Machine-learning estimates, not calculations

Ca4P2O(001) (I4/mmm) with a Ti3B4(001) (Immm) overlayer; ML-estimated r2SCAN+rVV10 (remark: this method failed a lab check: work of separation); work per unit area to separate the interface into two free surfaces 1.16 J m⁻²